compound; functional; remark; effective work function (EWF) [eV]
Au3La on top of a-Al2O3; ML-r²SCAN; "a learned potential made the glass; this method failed a lab check"; 3.8